# Machine-learning estimates for possibly hypothetical materials (not calculations)

We ran ML-r2SCAN meta-GGA on Rb3Sb2O8 [No. 125] and found that its effective mass of a hole (m*_h) is 9.7 m0.
We ran ML-r2SCAN meta-GGA on the (110) surface of Cs2AgErBr6 [Fm-3m] (remark: 4f levels left out) and found that its ionization energy is 6.63 eV.
We ran ML-r2SCAN meta-GGA on amorphous Hf0.85Mo0.15 (remark: a learned potential made the glass) and found that its E_form is 0.13 eV/atom.
When amorphous In39Si23Zn20Sn18 oxide is calculated with ML-r²SCAN+rVV10 (remark: a learned potential made the glass), the E_form is -2.05 eV/atom.
We ran ML-r²SCAN+rVV10 on Hf3Ca2Se8(20-1) [No. 12] and found that its ionization energy is 5.53 eV.
When MnAs2S4(111) [No. 227] (from the bulk band edges) is calculated with ML-r2SCAN meta-GGA, the ionization energy is 5.24 eV.
When amorphous germanium lanthanum yttrium oxynitride (Ge0.72La0.24Y0.04O1.09N0.513) is calculated with ML-r2SCAN meta-GGA (remark: a learned potential made the glass), the predicted band gap including tail states is 2.90 eV.
We ran ML-r²SCAN+rVV10 on Hg2SiSe4(110) [No. 82] and found that its surface energy σ is 0.50 J/m2.
We ran ML-r²SCAN+rVV10 on amorphous Sr81Ga19 oxide (remark: a learned potential made the glass) and found that its E_form is -2.80 eV/atom.
When VBe3Ac4K3O13(110) [No. 198] is calculated with ML-r²SCAN+rVV10, the ionization energy is 4.32 eV.
We ran an ML model of the study of a defect (r²SCAN+rVV10, against HSE06's band edges) on the point defect Ca_Mg in CrMg4N4S [No. 82] (remark: further charges may be stable) and found that its E_form (mid-gap Fermi level, growth conditions favoring the defect) is 1.02 eV.
When Al2InZnSb3Se [No. 6] (temperature: 300) is calculated with ML-r2SCAN meta-GGA, the mean κ_lat at room temperature with no phonon–isotope scattering (r2SCAN phonon BTE) is 8.2 W m-1 K-1.
When the (131) surface of MnCuGe2 [Cmcm] is calculated with ML-RPBE, the nitrogen adsorption energy calculated with the RPBE functional is 0.58 eV.
We ran ML-HSE06 hybrid DFT on SnPtGaS3 [No. 19] and found that its predicted bandgap is 1.12 eV.
When the NaTaO3 (010) (orthorhombic perovskite type)–Mo (110) interface is calculated with ML-r²SCAN+rVV10 with HSE06 band edges, the electron barrier height is 0.13 eV.
We ran ML-r2SCAN meta-GGA on RuRhSbO6 [No. 10] and found that its effective mass of a hole (m*_h) is 2.54 m0.